Does anyone have the ML-estimated static dielectric constant of Sc<sub>0.92</sub>Al<sub>0.08</sub>Mn<sub>2</sub>TaSe<sub>6</sub> handy?
It's 16.
Correction: the ML-estimated static dielectric constant ε(0) of Lu<sub>2</sub>NPS<sub>4</sub> is 18.9.